Surrogate-model predictions

ML-r2SCAN+rVV10 gives β′-NbRu(111)/cubic TiW(100) [bcc (100)] a work of separation W_sep of 5.4 J m-2.
ML-r2SCAN+rVV10 gives Pa-3 PdAs2(110) on Im-3m Cs(110) a work of separation W_sep of 1.1 J m-2.
ML-r2SCAN+rVV10 gives orthorhombic Mo2C(010)/trigonal HfTe2(0001) a work of separation W_sep of 1.5 J m-2.
ML-r2SCAN+rVV10 gives hexagonal Hf(0001)/orthorhombic Y4C5(010) a work of separation W_sep of 3.8 J m-2.
ML-r2SCAN+rVV10 predicts that TiO2(101) [I4_1/amd]/monoclinic HfSe3(10-1) has a work of separation W_sep of 0.7 J m-2.
ML-r2SCAN+rVV10 predicts that fcc Rh(100)/C15 NdPt2(110) has a work of separation W_sep of 3.9 J m-2.
ML-r2SCAN+rVV10 predicts that Fm-3m Rh(100) on Pm-3m ZrRh3(111) has a work of separation W_sep of 4.9 J m-2.
ML-r2SCAN+rVV10 gives C2/m As2Te3(001) on P4/nmm SnO(001) a work of separation W_sep of 0.3 J m-2.
ML-r2SCAN+rVV10 gives hexagonal AlB2(10-12)/tetragonal TiAl3(001) a work of separation W_sep of 3.5 J m-2.
ML-r2SCAN+rVV10 predicts that hexagonal Hf(0001)/rhombohedral ZnSnF6(01-12) (remark: this method failed a lab check: work of separation) has a work of separation W_sep of 4 J m-2.
ML-r2SCAN+rVV10 gives Pu2C3-type Y2C3(100)/cubic Mg3NF3(100) (remark: this method failed a lab check: work of separation) a work of separation W_sep of 1 J m-2.
ML-r2SCAN+rVV10 gives trigonal PtSe2(0001)/perovskite GdScO3(110) (remark: this method failed a lab check: work of separation) a work of separation W_sep of 0.5 J m-2.